Surrogate-model predictions for possibly hypothetical materials (not first-principles results)

Sr3Te2O9 (#194) by ML-r2SCAN+U -> rigidity modulus 35 GPa
NiSi3P4 (I-42m) by ML-r2SCAN+rVV10 -> rigidity modulus 68 GPa